Values estimated by a neural network for possibly hypothetical materials

formula & theory & remark & Vth change [V] \\
\hline
amorphous SiO$_{2}$/HfO$_{2}$ stack with an oxide layer whose cations are 50% technetium and 50% radium & ML-r²SCAN & a learned potential made the glass; this method failed a lab check; the HfO2 is largely crystalline & -0.834 \\
amorphous SiO$_{2}$/HfO$_{2}$ stack with an oxide layer whose cations are 75% barium and 25% rubidium & ML-r²SCAN & a learned potential made the glass; this method failed a lab check; the HfO2 is largely crystalline & -1.555 \\
amorphous SiO$_{2}$/HfO$_{2}$ stack with an oxide layer whose cations are 50% lutetium and 50% thulium & ML-r²SCAN & a learned potential made the glass; this method failed a lab check; the HfO2 is largely crystalline & -0.239 \\
amorphous SiO$_{2}$/HfO$_{2}$ stack with an oxide layer whose cations are 75% titanium and 25% aluminum & ML-r²SCAN & a learned potential made the glass; this method failed a lab check; the HfO2 is largely crystalline & 0.006 \\
amorphous SiO2/HfO2 with an oxide layer of 75% Ga and 25% B & ML-r²SCAN & a learned potential made the glass; this method failed a lab check; the HfO2 is largely crystalline & 0.097 \\
amorphous SiO$_{2}$/HfO$_{2}$ stack with an oxide layer whose cations are 75% zirconium and 25% niobium & ML-r²SCAN & a learned potential made the glass; this method failed a lab check; the HfO2 is largely crystalline & -0.087 \\
amorphous SiO$_{2}$/HfO$_{2}$ stack with an oxide layer whose cations are 50% praseodymium and 50% zirconium & ML-r²SCAN & a learned potential made the glass; this method failed a lab check; the HfO2 is largely crystalline & -0.373 \\
amorphous SiO$_{2}$/HfO$_{2}$ stack with an oxide layer whose cations are 75% titanium and 25% tungsten & ML-r²SCAN & a learned potential made the glass; this method failed a lab check; the HfO2 is largely crystalline & -0.150 \\
amorphous SiO$_{2}$/HfO$_{2}$ gate stack with 3.6×10¹⁴ cations/cm² in its 50% Nd–50% U oxide dipole layer & ML-r²SCAN & a learned potential made the glass; this method failed a lab check; the HfO2 is largely crystalline & -0.281 \\
amorphous SiO$_{2}$/HfO$_{2}$ stack with an oxide layer whose cations are 50% gallium and 50% strontium & ML-r²SCAN & a learned potential made the glass; this method failed a lab check; the HfO2 is largely crystalline & -0.619 \\
amorphous SiO$_{2}$/HfO$_{2}$ stack with an oxide layer whose cations are 50% dysprosium and 50% thulium & ML-r²SCAN & a learned potential made the glass; this method failed a lab check; the HfO2 is largely crystalline & -0.316 \\
amorphous SiO2/HfO2 with an oxide layer of 75% Ga and 25% Mo & ML-r²SCAN & a learned potential made the glass; this method failed a lab check; the HfO2 is largely crystalline & 0.092 \\
amorphous SiO$_{2}$/HfO$_{2}$ gate stack with 10.9×10¹⁴ cations/cm² in its 50% Be–50% W oxide dipole layer & ML-r²SCAN & a learned potential made the glass; this method failed a lab check; the HfO2 is largely crystalline & 0.010 \\
amorphous SiO$_{2}$/HfO$_{2}$ stack with an oxide layer whose cations are 75% tungsten and 25% silver & ML-r²SCAN & a learned potential made the glass; this method failed a lab check; the HfO2 is largely crystalline & -0.519 \\
amorphous SiO$_{2}$/HfO$_{2}$ stack with an oxide layer whose cations are 50% lutetium and 50% thorium & ML-r²SCAN & a learned potential made the glass; this method failed a lab check; the HfO2 is largely crystalline & -0.285 \\
amorphous SiO$_{2}$/HfO$_{2}$ gate stack with 10.9×10¹⁴ cations/cm² in its 50% La–50% Lu oxide dipole layer & ML-r²SCAN & a learned potential made the glass; this method failed a lab check; the HfO2 is largely crystalline & -0.449 \\
amorphous SiO2/HfO2 with an oxide layer of 50% Tc and 50% Y & ML-r²SCAN & a learned potential made the glass; this method failed a lab check; the HfO2 is largely crystalline & -0.296 \\
amorphous SiO2/HfO2 with an oxide layer of 75% Gd and 25% W & ML-r²SCAN & a learned potential made the glass; this method failed a lab check; the HfO2 is largely crystalline & -0.310 \\
amorphous SiO$_{2}$/HfO$_{2}$ gate stack with 10.9×10¹⁴ cations/cm² in its 50% Eu–50% Lu oxide dipole layer & ML-r²SCAN & a learned potential made the glass; this method failed a lab check; the HfO2 is largely crystalline & -0.353 \\
amorphous SiO2/HfO2 with an oxide layer of 75% Ti and 25% Tl & ML-r²SCAN & a learned potential made the glass; this method failed a lab check; the HfO2 is largely crystalline & -0.349 \\
amorphous SiO$_{2}$/HfO$_{2}$ stack with an oxide layer whose cations are 75% samarium and 25% silver & ML-r²SCAN & a learned potential made the glass; this method failed a lab check; the HfO2 is largely crystalline & -0.740 \\
amorphous SiO$_{2}$/HfO$_{2}$ stack with an oxide layer whose cations are 75% strontium and 25% tin & ML-r²SCAN & a learned potential made the glass; this method failed a lab check; the HfO2 is largely crystalline & -0.914 \\
amorphous SiO$_{2}$/HfO$_{2}$ stack with an oxide layer whose cations are 75% germanium and 25% strontium & ML-r²SCAN & a learned potential made the glass; this method failed a lab check; the HfO2 is largely crystalline & -0.407 \\
amorphous SiO$_{2}$/HfO$_{2}$ stack with an oxide layer whose cations are 50% molybdenum and 50% neodymium & ML-r²SCAN & a learned potential made the glass; this method failed a lab check; the HfO2 is largely crystalline & -0.371 \\